Estimates, from a fitted model

Columns: ML-estimated atomic volume [Å³ per atom]; ML-estimated Debye temperature Θ_D [K]; ML-estimated shear modulus [GPa]
Na₄BrO₃H₃: 15.09, 281, 10
AlYb₂Ge₂: 20.9, 246, 39
Yb₂BaS₄: 24.6, 253, 31
MnSr₉KP₇O₂₈: 13.80, 451, 41
CdK₂H₈S₂O₁₂: 11.33, 319, 13
Ir₅Te₄ [I4/m]: 20.0, 219, 50
V₂H₁₀TeSn₂N₂O₁₁: 10.70, 319, 17
LuPH5NO5: 9.31, 384, 25